Estimates from a network trained on simulations for known or invented materials (not simulated directly):

1. rhombohedral Ag6 Ca2 Ga3 Sr6 (space group R-3m), (0001) face: ML-r2SCAN meta-GGA ΔE_ads(OH) at the r²SCAN level -2.2 eV
2. amorphous Si69Ti21Al10 oxide: ML-r2SCAN+rVV10 (remark: a learned potential made the glass) modulus of elasticity in tension 67 GPa
3. trigonal As1 Cr1 O6 Sn1 (space group P312): ML-r2SCAN+U bulk modulus 223 GPa
4. tetragonal Ca2 O1 P2 Sr2 (space group I4/mmm), (116) face, from the bulk band edges: ML-HSE06 hybrid DFT ionization potential 3.2 eV
5. rhombohedral Na2 Pb1 S3 (space group R-3): ML-HSE06 hybrid DFT predicted bandgap 1.7 eV
6. InGaAs2 with a Si0.7Yb0.3O1.85 overlayer: ML-r2SCAN with hybrid band edges (remark: a learned potential made the glass; this method failed a lab check) electron injection barrier 3.8 eV
7. a-HfO2-SrO-MgO-Al2O3 (molar ratio 40.4:39.4:16.6:3.6): ML-r2SCAN meta-GGA (remark: a learned potential made the glass) static dielectric constant 14
8. WNi4/Ge (110) metal-semiconductor junction: ML-r2SCAN with HSE06 band edges (remark: this method failed a lab check) Schottky barrier Φn 0.6 eV
9. trigonal Ag1 Cs3 Sc1 Ta1 Tc4 (space group P-3): ML-r2SCAN meta-GGA predicted bandgap 0.0 eV
10. a-La2O3-Al2O3-SiO2 (molar ratio 34.7:30.6:34.7): ML-r2SCAN meta-GGA (remark: a learned potential made the glass) predicted band gap including tail states 4.3 eV
11. MgS1−xTex (x = 0.625)–CdTe heterointerface (substrate: MgSe0.1875Te0.8125(110)): ML-HSE06 + spin-orbit coupling (remark: this method failed a lab check) electron barrier from MgS0.375Te0.625 into CdTe -0.4 eV
12. GaAs with a Si0.7Be0.3O1.7 overlayer: ML-r2SCAN with hybrid band edges (remark: a learned potential made the glass; this method failed a lab check) electron injection barrier 3.9 eV